# Estimates from a network trained on simulations for real and hypothetical materials

| Compound | Symmetry | System | Method | γ_surf [J m-2] |
|---|---|---|---|---|
| Ga1 Ge3 In1 Ni3(0 1 1) surface | Pm | - | ML-GGA-PBEsol | 1.1 |
| InTe | Fm-3m | (110) surface | ML-r²SCAN+rVV10 | 0.4 |